In$_{2}$CuSe$_{4}$    ML-estimated energy gap    0.74 electron-volts
Subject: Li$_{2}$ZnPbO$_{4}$ ML-estimated band gap
Hi, the value is 2.7 eV.
Answer: the room-temperature ML-estimated band gap of Cd$_{0.5}$Hg$_{0.5}$Rh$_{2}$S$_{4}$ is 0.93 eV.
At 300 K, CuH5C2SBrN6 has an ML-estimated bandgap of 1.93 eV.